AuRh6Al3 (P21/m) was studied in ML-r²SCAN, where its predicted Eg equals 0.00 eV. Within ML-r²SCAN+rVV10, CuSe3I (R-3m, #166) is found to have a predicted Eg of 1.20 eV.